A fitted model's guesses.

When the a-La0.8Hf0.2O1.37N0.15–silicon interface is calculated with ML-r2SCAN with hybrid band edges (remark: a learned potential made the glass; this method failed a lab check), the electron barrier height is 1.55 eV. We ran ML-r²SCAN on NbRu in contact with a-HfSiO4 (remark: a learned potential made the glass) and found that its W_sep (unrelaxed) is 1.82 J m⁻².